A fitted model's guesses for materials that may not exist (not first-principles results).

Rb2BaSc4F16 (space group P2/c)
functional: ML-HSE06
predicted bandgap: 8.61 eV

Mg11Al6Ti6O32 (magnesium aluminum titanium oxide) (space group R32)
functional: ML-HSE06
predicted bandgap: 5.00 eV

CaLaMgNbO6 (space group P21)
functional: ML-HSE06
predicted bandgap: 5.38 eV

Sn2GaSiS3 (space group P-3m1)
functional: an ML model of an optimally tuned hybrid with spin-orbit coupling
predicted bandgap: 0.85 eV

Rb2Cu6SeS3 (space group Pbcn)
functional: ML-HSE06
predicted bandgap: 2.07 eV

PbPtSe3 (lead platinum selenide) (space group Cmcm)
functional: ML-HSE06
predicted bandgap: 0.00 eV

NbV7Mo8O44 (niobium vanadium molybdenum oxide) (space group P1)
functional: ML-HSE06
predicted bandgap: 2.72 eV

K6CaTe4 (potassium calcium telluride) (space group P63mc)
functional: ML-DD-r2SCANH with spin-orbit coupling
predicted bandgap: 3.85 eV

CsLiBe2I6 (cesium lithium beryllium iodide) (space group P1)
functional: ML-HSE06
predicted bandgap: 5.03 eV

BaIF (space group P4/nmm)
functional: ML-HSE06
predicted bandgap: 5.06 eV

KEu6Cr2HO13 (space group R-3)
functional: ML-HSE06
predicted bandgap: 0.53 eV

FrScIBr3 (space group P21/c)
functional: ML-HSE06
predicted bandgap: 3.80 eV

K6Sn3As5 (potassium tin arsenide) (space group Pmmn)
functional: ML-QSGW
predicted bandgap: 1.93 eV

Ga7AlAs8 (gallium aluminum arsenide) (space group F-43m)
functional: ML-HSE06
predicted bandgap: 1.49 eV

Ac4As2O3Se6 (space group Iba2)
functional: ML-HSE06
predicted bandgap: 2.05 eV

CaThAs2S6 (space group R3)
functional: ML-HSE06
predicted bandgap: 2.74 eV

LaHfSbO6 (space group P312)
functional: ML-PBE0
predicted bandgap: 6.10 eV

Na2ZnH2O (space group Cmc21)
functional: ML-HSE06
predicted bandgap: 4.25 eV

Ca3Zn4GeF16 (space group Pnma)
functional: ML-HSE06
predicted bandgap: 5.58 eV

Ta3Ti3CrS14 (space group R3m)
functional: ML-HSE06
predicted bandgap: 0.00 eV

MgZnAl4S8 (magnesium zinc aluminum sulfide) (space group I-4m2)
functional: ML-HSE06
predicted bandgap: 3.37 eV

CaLuBiMoO7 (space group Pbcn)
functional: ML-HSE06
predicted bandgap: 3.40 eV

Rb5Na5Np2O12 (rubidium sodium neptunium oxide) (space group P21)
functional: ML-HSE06
predicted bandgap: 3.09 eV

HgIrCl6 (mercury iridium chloride) (space group C2)
functional: ML-HSE06
predicted bandgap: 0.57 eV

Sr4YO(BO3)3 (space group Cm)
functional: ML-HSE06
predicted bandgap: 5.80 eV

KSc9Rh5S14 (space group P42/nnm)
functional: ML-HSE06
predicted bandgap: 0.00 eV

Pr4As3RhBr4 (space group P-42m)
functional: ML-HSE06
remark: 4f levels left out
predicted bandgap: 0.00 eV

LaKSnTe3 (lanthanum potassium tin telluride) (space group Cmcm)
functional: ML-HSE06
predicted bandgap: 1.28 eV

Tm3H23C12N10O31 (space group P21/c)
functional: ML-HSE06
remark: 4f levels left out
predicted bandgap: 4.66 eV

KCa4(BO3)3 (space group Ama2)
functional: ML-HSE06
predicted bandgap: 6.54 eV

K2MnW3O12 (potassium manganese tungsten oxide) (space group R-3m)
functional: ML-GW (G0W0@r2SCAN)
predicted bandgap: 3.06 eV

CsRb(N3)2 (space group I422)
functional: ML-HSE06
predicted bandgap: 5.44 eV